Rough figures, taken from calculations and perturbed at random

An interstitial H atom neighboring an O self-interstitial (H<sub>i</sub>–O<sub>i</sub>) in ferroelectric orthorhombic hafnium(IV) oxide was studied in approximate hybrid DFT (HSE06), where its trap level E<sub>t</sub> − E<sub>v</sub> (-1/-3) equals 3.95 eV.

Within approximate hybrid DFT (HSE06), Ag substituting for Zn neighboring N substituting for O (Ag<sub>Zn</sub>–N<sub>O</sub>) in B4 zinc monoxide is found to have a trap level E<sub>t</sub> − E<sub>v</sub> (+2/0) of 0.77 eV.

An oxygen–tin divacancy (V<sub>O</sub>–V<sub>Sn</sub>) in rutile tin(IV) oxide was studied in approximate hybrid DFT (HSE06) (remark: the host may rearrange around v_O–v_Sn(+1); v_O–v_Sn can rearrange into a lower defect), where its trap level E<sub>t</sub> − E<sub>v</sub> (+1/-1) equals 1.75 eV.

O on N's site next to a vacancy of B in BN (F-43m) was studied in approximate hybrid DFT (HSE06), where its trap level E<sub>t</sub> − E<sub>v</sub> (0/-1) equals 2.21 eV.

Si substituting for Ga neighboring an In monovacancy (Si<sub>Ga</sub>–V<sub>In</sub>) in CuAu-I ordered In<sub>0.5</sub>Ga<sub>0.5</sub>As (atomically ordered alloy) was studied in approximate hybrid DFT (HSE06) (remark: Si_Ga–v_In(-1) can rearrange into a lower defect; Si_Ga–v_In can rearrange into a lower defect), where its trap depth E<sub>c</sub> − E<sub>t</sub> (0/-1) equals 0.12 eV.

K diffusing interstitially in tetragonal tin(II) oxide (P4/nmm) (tetragonal, 1+ charge state) was studied in approximate DFT (r2SCAN), where its migration barrier in the (0 0 1) plane equals 0.62 eV.

Ca substituting for Al neighboring Hf substituting for Al (Ca<sub>Al</sub>–Hf<sub>Al</sub>) in alpha-aluminum(III) oxide (R-3c) was studied in approximate hybrid DFT (HSE06), where its complex binding energy (p-type limit, E<sub>F</sub> = E<sub>v</sub>, > 0 is attractive) equals -0.29 eV.

Within approximate hybrid DFT (HSE06), a substitutional Zn atom neighboring an interstitial Li atom (Zn<sub>Si</sub>–Li<sub>i</sub>) in diamond cubic elemental silicon is found to have a complex binding energy (neutral pair from neutral constituents, > 0 is attractive) of 1.56 eV.

Ge diffusing interstitially in tetragonal titanium(IV) oxide (P4<sub>2</sub>/mnm) (rutile, 4+ charge state) was studied in approximate DFT (r2SCAN) (remark: The test that the top is a first-order saddle didn't settle), where its ΔE<sub>m</sub> ([0 0 1] direction) equals 0.19 eV.

Zr substituting for Al neighboring a N monovacancy (Zr<sub>Al</sub>–V<sub>N</sub>) in w-aluminium nitride was studied in approximate hybrid DFT (HSE06), where its trap level E<sub>t</sub> − E<sub>v</sub> (-1/-2) equals 4.36 eV.

Li substituting for Zn neighboring an interstitial H atom (Li<sub>Zn</sub>–H<sub>i</sub>) in monoclinic indium gallium zinc oxide (P2/m) (atomically ordered alloy) was studied in approximate hybrid DFT (HSE06), where its complex binding energy (neutral pair from neutral constituents, > 0 is attractive) equals 2.78 eV.

Within approximate hybrid DFT (HSE06), a substitutional In atom neighboring a substitutional Sn atom (In<sub>Ge</sub>–Sn<sub>Ge</sub>) in diamond-cubic germanium is found to have a complex binding energy (neutral pair from neutral constituents, > 0 is attractive) of -0.11 eV.

Mg substituting for Si neighboring an interstitial H atom (Mg<sub>Si</sub>–H<sub>i</sub>) in β-trisilicon tetranitride was studied in approximate hybrid DFT (HSE06), where its complex binding energy (Mg<sub>Si</sub><sup>-2</sup> + H<sub>i</sub><sup>+1</sup> → (Mg<sub>Si</sub>-H<sub>i</sub>)<sup>-1</sup>, > 0 is attractive) equals 1.99 eV.

C substituting for O neighboring an interstitial F atom (C<sub>O</sub>–F<sub>i</sub>) in cubic diindium trioxide was studied in approximate hybrid DFT (HSE06) (remark: C_O–F_i(+3) can rearrange into a lower defect; C_O–F_i(+3) may not be converged; C_O–F_i(+2) can rearrange into a lower defect), where its trap level E<sub>t</sub> − E<sub>v</sub> (+3/+2) equals 2.38 eV.

C substituting for As neighboring an Al monovacancy (C<sub>As</sub>–V<sub>Al</sub>) in B3 aluminium arsenide was studied in approximate hybrid DFT (HSE06) (remark: C_As–v_Al can rearrange into a lower defect; v_Al can rearrange into a lower defect), where its complex binding energy (n-type limit, E<sub>F</sub> = E<sub>c</sub>, > 0 is attractive) equals -1.36 eV.

Within approximate hybrid DFT (HSE06), N substituting for O neighboring a Ga monovacancy (N<sub>O</sub>–V<sub>Ga</sub>) in β-gallium sesquioxide (C2/m) (remark: N_O–v_Ga(-4) may not be converged; N_O–v_Ga can rearrange into a lower defect; v_Ga can rearrange into a lower defect) is found to have a complex binding energy (N<sub>O</sub><sup>-1</sup> + V<sub>Ga</sub><sup>-3</sup> → (N<sub>O</sub>-V<sub>Ga</sub>)<sup>-4</sup>, > 0 is attractive) of -1.22 eV.